Machine-learning estimates for known or invented materials.

Calculations on β-Al0.75In0.5Ga0.75O3/β-(Al0.125Ga0.875)2O3, pseudomorphic on β-In0.25Ga1.75O3(010) with an ML model of a dielectric-dependent hybrid + spin-orbit coupling (remark: this method failed a lab check) yield a valence-band offset (first layer minus the second layer) of 0.0 eV.